Properties predicted by machine learning for possibly hypothetical materials (not simulated directly):

1. Pt6In2Al4Ti3Ca3 (Cm): ML-r²SCAN volume-specific absorption cross-section σ_abs/V of a small sphere in H₂O (700–1350 nm) 4.9 μm²/μm³
2. SrCoSn2 (Cmcm): ML-r²SCAN volume-specific absorption cross-section σ_abs/V of a small sphere in H₂O (700–1350 nm) 6.8 μm²/μm³
3. GaRhMg2Y (Pmma): ML-r²SCAN volume-specific absorption cross-section σ_abs/V of a small sphere in H₂O (700–1350 nm) 5.3 μm²/μm³
4. Zr3GeN (Pm-3m): ML-r²SCAN volume-specific absorption cross-section σ_abs/V of a small sphere in H₂O (700–1350 nm) 6.0 μm²/μm³
5. IrPtNb14 (Cmmm): ML-r²SCAN volume-specific absorption cross-section σ_abs/V of a small sphere in H₂O (700–1350 nm) 3.0 μm²/μm³
6. Zn2BaTeSi (I4mm): ML-r²SCAN volume-specific absorption cross-section σ_abs/V of a small sphere in H₂O (700–1350 nm) 3.3 μm²/μm³
7. Sr6Ga12Si2Ni3Ir11 (R3m): ML-r²SCAN volume-specific absorption cross-section σ_abs/V of a small sphere in H₂O (700–1350 nm) 5.0 μm²/μm³
8. SnCuIr2 (Fm-3m): ML-r²SCAN volume-specific absorption cross-section σ_abs/V of a small sphere in H₂O (700–1350 nm) 6.3 μm²/μm³